Estimated by a model fitted to DFT

Calculations on a complex of Cl incorporated on the N sublattice and Mg incorporated on the Al sublattice in wurtzite AlN with ML-predicted DFT-HSE06 yield an association energy for EF at the CBM (positive if bound) of 0.54 eV.
With ML-DFT-HSE06, we obtain for a complex of B incorporated on the C sublattice and Be incorporated on the C sublattice in 3C-SiC (space group F-43m) an association energy for B_C⁰ + Be_C⁺ -> (B_C-Be_C)⁺ (positive if bound) of 1.21 eV.
Calculations on a complex of Se incorporated on the O sublattice and Y incorporated on the Si sublattice in α-quartz SiO2 with ML-predicted DFT-HSE06 yield an association energy for neutral defects (positive if bound) of 2.18 eV.
With surrogate DFT-HSE06, we obtain for a complex of C incorporated on the N sublattice and Hf incorporated on the Ga sublattice in wurtzite GaN an association energy for EF at midgap (positive if bound) of 0.5 eV.
Calculations on a complex of Ca incorporated on the Ga sublattice and the P vacancy in zinc-blende GaP with ML-DFT-HSE06 yield an association energy for Ca_Ga⁻ + V_P³⁺ -> (Ca_Ga-V_P)²⁺ (positive if bound) of 1.83 eV.
With surrogate DFT-HSE06, we obtain for an oxygen divacancy in B1 MgO an association energy for V_O⁰ + V_O⁰ -> (V_O-V_O)⁰ (positive if bound) of 0.1 eV.
Calculations on a complex of Zn incorporated on the Be sublattice and Zn incorporated on the Be sublattice in wurtzite BeO (space group P6_3mc) with estimated DFT-HSE06 yield an association energy for Zn_Be⁰ + Zn_Be⁰ -> (Zn_Be-Zn_Be)⁰ (positive if bound) of -0.02 eV.
Calculations on a complex of interstitial Cr and interstitial Li in zinc-blende AlAs with estimated DFT-HSE06 yield an association energy for neutral defects (positive if bound) of 0.32 eV.
With ML-DFT-HSE06, we obtain for a complex of Ga incorporated on the Hf sublattice and interstitial H in hafnon (HfSiO4) an association energy for neutral defects (positive if bound) of 6.41 eV.
With estimated DFT-HSE06, we obtain for a complex of As incorporated on the O sublattice and an O interstitial in monoclinic HfO2 an association energy for neutral defects (positive if bound) of 2.71 eV.
With estimated DFT-HSE06, we obtain for a complex of an O interstitial and interstitial vanadium in monoclinic ZrO2 an association energy for O_i²⁻ + vanadium_i²⁺ -> (O_i-vanadium_i)⁰ (positive if bound) of 1.32 eV.
With ML-estimated DFT-HSE06, we obtain for a complex of Na incorporated on the Al sublattice and an O interstitial in sapphire (Al2O3) an association energy for Na_Al⁻ + O_i⁰ -> (Na_Al-O_i)⁻ (positive if bound) of 1.61 eV.
With surrogate DFT-HSE06, we obtain for a complex of C incorporated on the Zn sublattice and a Zn interstitial in B4 ZnO an association energy for EF at midgap (positive if bound) of 0.01 eV.
With ML-DFT-HSE06, we obtain for a complex of a substitutional N atom and a substitutional Ti atom in diamond cubic Si an association energy for N_Si⁻ + Ti_Si⁰ -> (N_Si-Ti_Si)⁻ (positive if bound) of 1.17 eV.
With ML-predicted DFT-HSE06, we obtain for a complex of Ta incorporated on the Mo sublattice and interstitial O in 2H-MoS2 (space group P6_3/mmc) an association energy for Ta_Mo⁻ + O_i⁰ -> (Ta_Mo-O_i)⁻ (positive if bound) of 0.11 eV.
With estimated DFT-HSE06, we obtain for a complex of Ag incorporated on the Ga sublattice and Si incorporated on the Ga sublattice in monoclinic Ga2O3 an association energy for EF at midgap (positive if bound) of 0.98 eV.
With estimated DFT-HSE06, we obtain for Li on Hf's site next to interstitial N in HfZrO4 (space group Pc) (an ordered alloy) an association energy for Li_Hf⁰ + N_i²⁺ -> (Li_Hf-N_i)²⁺ (positive if bound) of 3.28 eV.
Calculations on a complex of a substitutional Bi atom and a substitutional N atom in diamond-cubic Ge (space group Fd-3m) with surrogate DFT-HSE06 yield an association energy for EF at the CBM (positive if bound) of 1.32 eV.
With ML-estimated DFT-HSE06, we obtain for a complex of O incorporated on the F sublattice and Zr incorporated on the Ca sublattice in fluorite CaF2 an association energy for neutral defects (positive if bound) of 4.67 eV.
With estimated DFT-HSE06, we obtain for a complex of F incorporated on the N sublattice and interstitial Co in h-BN (space group P6_3/mmc) an association energy for F_N⁰ + Co_i⁺ -> (F_N-Co_i)⁺ (positive if bound) of 1.27 eV.
With ML-predicted DFT-HSE06, we obtain for a complex of Al incorporated on the In sublattice and S incorporated on the O sublattice in bixbyite In2O3 (space group Ia-3) an association energy for Al_In⁰ + S_O⁴⁺ -> (Al_In-S_O)⁴⁺ (positive if bound) of 1.15 eV.
With ML-predicted DFT-HSE06, we obtain for a vacancy of Ga next to interstitial Mn in zinc-blende GaAs (space group F-43m) an association energy for neutral defects (positive if bound) of 2.8 eV.
Calculations on a complex of Fe incorporated on the Sn sublattice and Hf incorporated on the Sn sublattice in alpha-SnO (space group P4/nmm) with surrogate DFT-HSE06 yield an association energy for Fe_Sn⁰ + Hf_Sn⁰ -> (Fe_Sn-Hf_Sn)⁰ (positive if bound) of 0.13 eV.
Calculations on Ba on Ti's site next to C on Ti's site in anatase TiO2 (space group I41/amd) with surrogate DFT-HSE06 yield an association energy for neutral defects (positive if bound) of 1.67 eV.